Calculated results with some random noise added

| Compound | Space group | Case | Functional | Remark | Result |
|---|---|---|---|---|---|
| alpha-Al2O3 | - | hafnium–yttrium defect pair (Hf_Al–Y_Al) | approximate HSE06 | - | binding energy for Hf_Al′ + Y_Al^× -> (Hf_Al-Y_Al)′ (energy released on pairing) 0.3 eV |
| Si | - | antimony–tin defect pair (Sb_Si–Sn_Si) | approximate HSE06 | - | binding energy for neutral pair from neutral constituents (energy released on pairing) 0.21 eV |
| β-Ga2O3 | C2/m | Li on Ga's site next to Si on Ga's site | approximate HSE06 | - | binding energy for Li_Ga′ + Si_Ga^• -> (Li_Ga-Si_Ga)^× (energy released on pairing) 0.81 eV |
| 4H-SiC | P63mc | P on C's site next to Ti on Si's site | approximate HSE06 | - | binding energy for E_F at the VBM (energy released on pairing) 0.43 eV |
| AlN | - | carbon–sulfur defect pair (C_N–S_N) | approximate HSE06 | - | binding energy for C_N′ + S_N^• -> (C_N-S_N)^× (energy released on pairing) 0.13 eV |
| Ge | - | bismuth–oxygen defect pair (Bi_Ge–O_i) | approximate HSE06 | - | binding energy for neutral pair from neutral constituents (energy released on pairing) 0.11 eV |
| ZnO | - | oxygen–zinc divacancy (V_O–V_Zn) | approximate HSE06 | - | binding energy for V_O^•• + V_Zn′ -> (V_O-V_Zn)^• (energy released on pairing) 2 eV |
| Si2N2O | Cmc2_1, no. 36 | oxygen–hydrogen defect pair (O_N–H_i) | approximate HSE06 | the host may rearrange around O_N–H_i(-2); some electrons of O_N(-3) may be the host's own | binding energy for E_F at the CBM (energy released on pairing) -0.45 eV |
| argutite (GeO2) | - | arsenic–arsenic defect pair (As_Ge–As_Ge) | approximate HSE06 | - | binding energy for As_Ge′ + As_Ge^• -> (As_Ge-As_Ge)^× (energy released on pairing) 0.5 eV |
| monoclinic HfO2 | P2_1/c, no. 14 | tungsten–yttrium defect pair (W_Hf–Y_Hf) | approximate HSE06 | - | binding energy for neutral pair from neutral constituents (energy released on pairing) 2.85 eV |
| anatase TiO2 | - | oxygen–titanium divacancy (V_O–V_Ti) | approximate HSE06 | the host may rearrange around v_O–v_Ti(+2); a lower state of v_O–v_Ti(+2) may be missing; the host may rearrange around v_Ti(0) | binding energy for Fermi level at the host's own trapped hole's level (energy released on pairing) 0.17 eV |
| 2H-MoS2 | - | carbon–carbon defect pair (C_S–C_S) | approximate HSE06 | - | binding energy for neutral pair from neutral constituents (energy released on pairing) 0.71 eV |